# Properties predicted by machine learning for materials that may not exist (not simulated directly)

With ML-HSE06, we obtain for amorphous Ga32Sb12S4Se45Te7 (remark: a learned potential made the glass) a predicted electronic band gap ignoring tail states of 2.22 eV.
With ML-r²SCAN, we obtain for Si₁₈.₆Sc₁₁Mg₈.₃O₆₂ glass (remark: a learned potential made the glass) a predicted band gap (tail states included) of 4.31 eV.
Calculations on amorphous Sb26Te62Se12 with ML-r2SCAN+D3 (remark: a learned potential made the glass) yield a predicted electronic band gap ignoring tail states of 0.90 eV.
Calculations on AsSe glass (atomic ratio As:Se = 11:89) with ML-r2SCAN+D3 (remark: a learned potential made the glass) yield a predicted electronic band gap ignoring tail states of 1.62 eV.
With ML-HSE06, we obtain for amorphous Sb10Si7S54Te29 (remark: a learned potential made the glass) a predicted electronic band gap ignoring tail states of 1.72 eV.
Calculations on GaGeSiAsSe glass (atomic ratio Ga:Ge:Si:As:Se = 17:34:6:6:37) with ML-r2SCAN+D3 (remark: a learned potential made the glass) yield a predicted electronic band gap ignoring tail states of 1.48 eV.
Calculations on GaGeS glass (atomic ratio Ga:Ge:S = 32:20:48) with ML-HSE06 (remark: a learned potential made the glass) yield a predicted electronic band gap ignoring tail states of 2.33 eV.
Calculations on GeSiS glass (atomic ratio Ge:Si:S = 22:13:65) with ML-HSE06 (remark: a learned potential made the glass) yield a predicted electronic band gap ignoring tail states of 3.11 eV.
With ML-r2SCAN+D3, we obtain for GeSe glass (atomic ratio Ge:Se = 7:93) (remark: a learned potential made the glass) a predicted electronic band gap ignoring tail states of 1.68 eV.
Calculations on Al₂₆.₁Mg₉.₄Si₅.₃O₅₉.₂ glass with ML-HSE06 (remark: a learned potential made the glass) yield a predicted band gap (tail states included) of 5.11 eV.
Calculations on GeSiTeSe glass (atomic ratio Ge:Si:Te:Se = 13:23:18:46) with ML-r2SCAN+D3 (remark: a learned potential made the glass) yield a predicted electronic band gap ignoring tail states of 1.67 eV.
With ML-HSE06, we obtain for GaTeSe glass (atomic ratio Ga:Te:Se = 15:18:67) (remark: a learned potential made the glass) a predicted electronic band gap ignoring tail states of 1.56 eV.
Calculations on GaSiSbSe glass (atomic ratio Ga:Si:Sb:Se = 6:5:32:57) with ML-HSE06 (remark: a learned potential made the glass) yield a predicted electronic band gap ignoring tail states of 1.98 eV.
Calculations on GeAsS glass (atomic ratio Ge:As:S = 26:24:50) with ML-r2SCAN+D3 (remark: a learned potential made the glass) yield a predicted electronic band gap ignoring tail states of 1.85 eV.
With ML-HSE06, we obtain for Al₁₂.₂La₁₁.₅Ta₈.₃Ge₃.₉O₆₄.₁ glass (remark: a learned potential made the glass) a predicted band gap (tail states included) of 5.26 eV.
With ML-r2SCAN+D3, we obtain for GaTeS glass (atomic ratio Ga:Te:S = 15:71:14) (remark: a learned potential made the glass) a predicted electronic band gap ignoring tail states of 0.93 eV.